The numbers that follow are not calculations or measurements: all are machine-learned estimates of what the specified method would give. Some random noise has been added.

We report the ML-predicted HSE pairing energy for neutral defects (positive means attraction) for W on Ca's site next to interstitial F in CaF2 (Fm-3m) as 7.3 eV.
At the ML-predicted HSE level, the binding energy Eb (neutral defects, positive means attraction) for V(Zn)–Ag(i) in ZnTe is 3.30 eV.
Estimated binding energy E_b (positive if bound) for neutral defects for Mg on Mo's site next to Sn on Mo's site in 2H-MoS2 (P63/mmc) (ML-predicted HSE): 0.71 eV.
At the ML-predicted HSE level, the binding energy (positive if they attract) (between neutral defects) for C on O's site next to interstitial W in anatase TiO2 (I41/amd) is 4.7 eV.
The complex binding energy (positive if bound) for neutral defects for Mo on Al's site next to Sb on N's site in wurtzite AlN (P63mc), according to ML-predicted HSE, is 1.6 eV.
Question: For an O vacancy neighboring a H interstitial in α-SnO (P4/nmm), what is the complex binding energy for neutral defects (> 0 is attractive) in ML-predicted HSE? Answer: 1.2 eV.
Method: ML-predicted HSE; property: pairing energy for neutral defects (positive means attraction); structure: interstitial Ag next to interstitial Na in Cu2O (Pn-3m); value: 1.72 eV.
With exchange and correlation described by ML-predicted HSE, the association energy (neutral pair from neutral constituents, positive if bound) for interstitial Hf next to interstitial Pd in α-quartz SiO2 (P3221) is about 3.1 eV.
Using ML-predicted HSE, we find that the binding energy of the complex (> 0 is attractive) for neutral pair from neutral constituents for C on Ca's site next to interstitial Al in CaF2 (Fm-3m) is 4.6 eV.
Method: ML-predicted HSE; property: binding energy of the complex (> 0 is attractive) for neutral pair from neutral constituents; structure: B on Ca's site next to interstitial Ta in CaF2 (Fm-3m); value: 2.3 eV.
The entry for Cd on the Si site neighboring interstitial Au (Cd_Si–Au_i) in HfSiO4 (hafnium(IV) silicate) (I41/amd) records the ML-predicted HSE binding energy of the complex for neutral defects (> 0 is attractive) as 4.07 eV.
Within the ML-predicted HSE approximation, the E_bind for neutral pair from neutral constituents (positive if bound) for a Cr-on-Ti substitution neighboring an As-on-Ti substitution (Cr_{Ti}–As_{Ti}) in rutile (TiO2) takes the value 2.98 eV.
The ML-predicted HSE prediction for the Eb (energy cost of separating the pair) for neutral pair from neutral constituents of Zr_C-Ag_C in diamond (C) is 0.99 eV.
The ML-predicted HSE result for the E<sub>b</sub> (neutral pair from neutral constituents, energy released on pairing) of the B self-interstitial paired with P on the N site (B<sub>i</sub>–P<sub>N</sub>) in hexagonal BN is 1.6 eV.
In this work, the binding energy (positive if they attract) (between neutral defects) for Ti-site Hf paired with the Ag interstitial in tetragonal SrTiO3 (No. 140) at the ML-predicted HSE level is 0.5 eV.
